Task: estimate the ML-r²SCAN+rVV10 result for tetragonal CuAu (101)/orthorhombic TiP2S6 (100) (remark: this method failed a lab check).
Answer: ideal work of separation (W_sep) 0.7 J/m^2

Q: What does ML-r²SCAN+rVV10 give for α-GaF3 (10-14)/tetragonal Ga2AsP (100) [zincblende (110)] (remark: this method failed a lab check)?
A: The ideal work of separation (W_sep) is 1.0 J/m^2.

Q: What does ML-r²SCAN+rVV10 give for R-3c LaAlO3(01-12) on P42/mnm SnO2(110), fit 2 (remark: this method failed a lab check)?
A: The ideal work of separation (W_sep) is 1.9 J/m^2.

Q: What does ML-r²SCAN+rVV10 give for anti-ThCr2Si2-type Gd2BiO2 (101)/tetragonal AgGaSe2 (101) (remark: this method failed a lab check)?
A: The ideal work of separation (W_sep) is 1.0 J/m^2.

Task: estimate the ML-r²SCAN+rVV10 result for tetragonal MnF2 (100)/cubic SrTiO3 (100) (remark: this method failed a lab check).
Answer: ideal work of separation (W_sep) 1.1 J/m^2

Task: estimate the ML-r²SCAN+rVV10 result for zinc-blende BN (110)/cubic ScPt3 (111) (remark: this method failed a lab check).
Answer: ideal work of separation (W_sep) 2.0 J/m^2

Q: What does ML-r²SCAN+rVV10 give for hexagonal InGaO3 (0001)/trigonal Pr2O3 (0001) (remark: this method failed a lab check)?
A: The ideal work of separation (W_sep) is 1.6 J/m^2.

Q: What does ML-r²SCAN+rVV10 give for tetragonal AgInS2 (103)/skutterudite CoSb3 (110) (remark: this method failed a lab check)?
A: The ideal work of separation (W_sep) is 1.3 J/m^2.

Q: What does ML-r²SCAN+rVV10 give for hexagonal BaAg5 (0001)/cubic GaSb (111)A (remark: this method failed a lab check)?
A: The ideal work of separation (W_sep) is 1.3 J/m^2.

Q: What does ML-r²SCAN+rVV10 give for tetragonal HfSiS (001)/cubic BaSnO3 (100) (remark: this method failed a lab check)?
A: The ideal work of separation (W_sep) is 0.6 J/m^2.

Task: estimate the ML-r²SCAN+rVV10 result for C2/m TaAs2(100) on F-43m ZnSe(111)A (remark: this method failed a lab check).
Answer: ideal work of separation (W_sep) 1.0 J/m^2

Task: estimate the ML-r²SCAN+rVV10 result for tetragonal SnO2 (110)/monoclinic SrGeO3 (10-1) (remark: this method failed a lab check).
Answer: ideal work of separation (W_sep) 1.2 J/m^2